Properties predicted by machine learning for real and hypothetical materials.

We ran ML-r²SCAN+rVV10 on a neutral O vacancy in Cs3SbO4 (P63) (O-rich) and found that its energy of formation is 2.52 eV. When Mn$_{2}$BaFeGe$_{2}$ (P$\bar{3}$m1) is calculated with ML-r2SCAN meta-GGA, the shear modulus G is 38.8 GPa. We ran an ML model of the study of a defect (r²SCAN, against HSE06's band edges, with one trapped carrier's self-interaction removed) on boron on the silicon site in high quartz (SiO$_{2}$) (remark: further charges may be stable) and found that its formation energy of the defect with the Fermi level at mid-gap, under growth conditions that favour it is 0.80 eV. When amorphous Ti28Se30S42 is calculated with ML-r²SCAN with HSE06's shift (remark: a learned potential made the glass; this method failed a lab check), the estimated E$_{Tauc}$ is 1.69 eV. When the (010) surface of GaPSe4 (P21/c) is calculated with ML-r²SCAN+rVV10, the ionization potential is 5.89 eV. We ran ML-r²SCAN+U and HSE06 on Ga$_{4}$O$_{11}$As$_{2}$ (P1) and found that its clamped-ion dielectric permittivity ε(∞) is 2.95. We ran ML-r2SCAN meta-GGA on Al$_{2}$TiPr$_{2}$GeO$_{10}$ (P1) and found that its total (electronic + ionic) dielectric constant is 17.7. When Lu2MoO6 (P321) (temperature: 300) is calculated with ML-r2SCAN meta-GGA, the direction-averaged phonon thermal conductivity of the isotopically pure crystal at 300 K from the Boltzmann transport equation with r2SCAN is 2.41 W m⁻¹ K⁻¹.